Q: What does ML-DFT (r2SCAN) give for Mn$_{12}$Nb$_7$Pt$_4$O (No. 166)?
A: The plasma frequency is 1.45 eV.

Task: estimate the ML-DFT (r2SCAN) result for Ba3MgZn14 (R3m).
Answer: plasma frequency 3.60 eV

Task: estimate the ML-r2SCAN+rVV10 result for CaSc$_2$Sb$_6$Pt$_3$ (No. 5).
Answer: plasma frequency 3.10 eV

Task: estimate the ML-DFT (r2SCAN) result for Re$_2$AlSi (No. 225).
Answer: plasma frequency 7.04 eV

Q: What does ML-DFT (r2SCAN) give for Ta$_9$V$_3$GaGe$_3$ (No. 215)?
A: The plasma frequency is 2.35 eV.

Q: What does ML-DFT (r2SCAN) give for LaMg2Pd4Al (R-3m)?
A: The plasma frequency is 4.69 eV.

Q: What does ML-DFT (r2SCAN) give for Hf$_5$Sc$_{35}$IrPd$_{32}$Rh$_7$ (No. 123)?
A: The plasma frequency is 4.58 eV.

Task: estimate the ML-DFT (r2SCAN) result for SrHfZrIr$_2$ (No. 44).
Answer: plasma frequency 3.36 eV

Q: What does ML-r2SCAN+rVV10 give for Hf2Mg2In4Se7S (P2/m)?
A: The plasma frequency is 0.52 eV.

Q: What does ML-DFT (r2SCAN) give for Hf5ZnIn15Pd (P1)?
A: The plasma frequency is 3.40 eV.

Q: What does ML-r2SCAN, from the Fermi surface give for Ba2IrPtN (P4/mmm)?
A: The mean plasma frequency is 3.95 eV.

Q: What does ML-DFT (r2SCAN) give for Ca2Al3Ga4Ag12 (Amm2)?
A: The plasma frequency is 4.30 eV.

Task: estimate the ML-DFT (r2SCAN) result for NdTi$_{10}$Zn$_5$Mo$_4$ (No. 1).
Answer: plasma frequency 1.95 eV

Task: estimate the ML-DFT (r2SCAN) result for YCo$_4$Sb$_2$ (No. 136).
Answer: plasma frequency 2.73 eV

Task: estimate the ML-DFT (r2SCAN) result for BaPt$_2$As$_2$ (No. 11).
Answer: plasma frequency 3.83 eV

Q: What does ML-DFT (r2SCAN) give for Ca$_3$SbAl$_3$ (No. 12)?
A: The plasma frequency is 2.40 eV.

Q: What does ML-DFT (r2SCAN) give for MgBa$_2$ (No. 63)?
A: The plasma frequency is 2.19 eV.

Q: What does ML-DFT (r2SCAN) give for LaNi$_2$Sn$_2$ (No. 11)?
A: The plasma frequency is 4.07 eV.

Q: What does ML-DFT (r2SCAN) give for Hf$_8$Pd (No. 189)?
A: The plasma frequency is 2.87 eV.

Q: What does ML-DFT (r2SCAN) give for La4IrPd (C2/c)?
A: The plasma frequency is 2.26 eV.

Q: What does ML-DFT (r2SCAN) give for Ge$_5$Pd$_6$As (No. 71)?
A: The plasma frequency is 5.07 eV.

Q: What does ML-DFT (r2SCAN) give for FeGa$_5$In$_4$ (No. 132)?
A: The plasma frequency is 5.06 eV.

Q: What does ML-DFT (r2SCAN) give for La$_2$Zn$_5$Pb (No. 63)?
A: The plasma frequency is 2.57 eV.

Task: estimate the ML-r2SCAN+rVV10 result for La$_7$BI$_{12}$ (No. 146).
Answer: plasma frequency 0.72 eV